## monoclinic Si₆H₁₄O₉ [C2/c]
ML-r2SCAN + SOC results
k-linear spin-splitting coefficient of the valence band: 0.0000 eV Å

## tetragonal Y₄Rh₃Ag [I4/mmm]
ML-DFT-r2SCAN results
visible transmittance T_vis at a film thickness of 10 nm: 45.3 %

## Li3BeSb2P [C2/c], at 300 K
ML-DFT-r2SCAN results
anharmonic phonon line width in % of frequency (heat-capacity-weighted average): 3.95

## ScNb3O9 [C2/c], (100) surface
ML-DFT-r2SCAN results
predicted surface bandgap Eg: 3.31 eV

## monoclinic Co₂BiAu₂Al₂ [C2/m]
ML-DFT-r2SCAN results
average interband contribution to Im(ε) in the 800–2500 nm range: 38.4

## tetragonal Ba₅TaMn₂Sn₂Pd [P4/mmm]
ML-DFT-r2SCAN results
√⟨v_F²⟩: 2.84 ×10⁵ m/s

## Sc2AgZn [P-3m1]
ML-DFT-r2SCAN results
T_Debye: 312 K

## triclinic AgNi₃Cl₇ [P-1]
ML-DFT-r2SCAN results
modulus of elasticity in tension: 35.5 GPa

## tetragonal Ca₂Pd₄GaGe₃ [P-4m2]
ML-DFT-r2SCAN results
predicted Eg (with SOC): 0.00 eV

## orthorhombic Rb₂Ce₂S₅ [Cmce]
ML-DFT-r2SCAN results
r²SCAN bandgap excluding SOC: 0.62 eV

## monoclinic Ag₂ZrF₆ [P2₁/c]
ML-DFT-HSE06 results
predicted Eg (with SOC): 4.49 eV

## cubic Tb₃Cu₃As₄ [I-43d]
ML-DFT-r2SCAN results
total intensity of the IR-active modes: 1904 km/mol